Estimates for ideal, clean interfaces

| Compound | Theory | Remark | Work of separation [J/m²] |
|---|---|---|---|
| yttrium hexaboride (111) (Pm-3m) covered by ZrNi3(10-10) (P6_3/mmc) | ML-predicted r2SCAN+rVV10 | - | 3.3 |
| SrPd2(100) (Fd-3m) covered by trinickel silicide (100) (Pm-3m) | ML-predicted r2SCAN+rVV10 | - | 3 |
| tellurium(10-10) (P3_121) covered by MgRh2O4(100) (Fd-3m) | ML-predicted r2SCAN+rVV10 | - | 1.6 |
| trinickel silicide (100) (Pm-3m) covered by Ti5Si4(001) (P4_12_12) | ML-predicted r2SCAN+rVV10 | - | 4.76 |
| tungsten diphosphide (111) (Cmc2_1) covered by molybdenum(111) (Im-3m) | ML-predicted r2SCAN+rVV10 | - | 4.04 |
| strontium(001) in contact with vanadium disilicide (0001) (C40 type) | ML-predicted r2SCAN+rVV10 | this method has passed no lab check, and failed one on pairs that react | 1.4 |
| yttrium disilicide (101) (I4_1/amd) covered by MnGa(001) (P4/mmm) | ML-predicted r2SCAN+rVV10 | - | 3.17 |
| Hf5Ge3(10-10) (P6_3/mcm) covered by SrTl(110) (Pm-3m) | ML-predicted r2SCAN+rVV10 | - | 2.3 |